Formula & Space group & Method & RI \\
\hline
NaCuO2 & Cmcm & ML-HSE06 & 1.95 \\
rhombohedral Bi1 La2 Se6 Y1 & R-3 & ML-HSE06 & 2.78 \\
orthorhombic antimony selenide iodide & Pnma & ML-r²SCAN and r²SCAN+rVV10 & 3.16 \\
K3MgFeNi2F12 & P-3m1 & ML-PBEsol+U, of the electrons alone, at long wavelengths & 1.536 \\
triclinic Ca2 O9 Si2 Sr1 Ti1 & P-1 & ML-HSE06 & 1.80 \\
HfSe3O8 & Ia-3 & ML-r²SCAN, of the electrons alone, at long wavelengths & 1.86 \\
monoclinic Ag1 F4 Y1 & Cc & ML-HSE06 & 1.573 \\
SrAgPO4 & Cmcm & ML-HSE06 & 1.74 \\
monoclinic ordered MgIn1.5Al0.5O4 & C2/m & ML-r²SCAN, of the electrons alone, at long wavelengths & 1.90 \\
CdTe & P63mc & ML-r²SCAN and r²SCAN+rVV10 & 2.69 \\
monoclinic F5 Ge1 Ti1 & C2/c & ML-HSE06 & 1.594 \\
monoclinic As4 B2 Ba2 Ca1 & C2/m & ML-r²SCAN and r²SCAN+rVV10 & 2.95 \\
orthorhombic germanous oxide & Pca21 & ML-HSE06 & 2.27 \\
tetragonal neodymium orthoniobate & I41/a & ML-PBE0, of the electrons alone, at long wavelengths & 2.00 \\
CaZnTi2O6 & P42mc & ML-HSE06 & 2.24 \\
monoclinic Hf1 O9 Sr3 V2 & C2 & ML-HSE06 & 2.21 \\